Surrogate-model predictions

| Crystal | Symmetry | System | Theory | Remark | Result |
|---|---|---|---|---|---|
| w-aluminum nitride | - | Zn–Co complex (Zn_Al–Co_i) | ML-HSE06 hybrid DFT | shallow levels aren't counted | charge-state transition level (1+/0) referenced to the VBM 2.31 eV |
| HZO | #7 | Be–Y complex (Be_Zr–Y_Zr), chemically ordered alloy | ML-estimated HSE06 hybrid DFT | shallow levels aren't counted | charge-state transition level (1+/0) referenced to the VBM 0.8 eV |
| 4H-silicon carbide | #186 | Bi–Pd complex (Bi_Si–Pd_C) | estimated HSE06 hybrid DFT | - | association energy for Bi_Si^1+ + Pd_C^0 -> (Bi_Si-Pd_C)^1+ (isolated defects minus complex) 0.54 eV |
| cubic diamond (carbon) | - | Si substitutional complexed with interstitial vanadium | ML-HSE06 hybrid DFT | - | association energy for Si_C^0 + vanadium_i^2+ -> (Si_C-vanadium_i)^2+ (isolated defects minus complex) 0.28 eV |
| diamond cubic Si | Fd-3m | As on Si's site next to Be on Si's site | ML-predicted HSE06 hybrid DFT | - | association energy for As_Si^1+ + Be_Si^2- -> (As_Si-Be_Si)^1- (isolated defects minus complex) 1.12 eV |
| monoclinic HfO2 | P21/c | Na on Hf's site next to S on O's site | ML-predicted HSE06 hybrid DFT | - | association energy for neutral defects (isolated defects minus complex) 4.44 eV |
| zincblende cadmium telluride | #216 | W hopping between interstitial positions, charge state +3 | ML-estimated HSE06 hybrid DFT | - | migration barrier 1.37 eV |
| beta-gallium oxide | #12 | Te–Ga complex (Te_O–Ga_i) | surrogate HSE06 hybrid DFT | - | association energy for Te_O^2+ + Ga_i^3+ -> (Te_O-Ga_i)^5+ (isolated defects minus complex) -1 eV |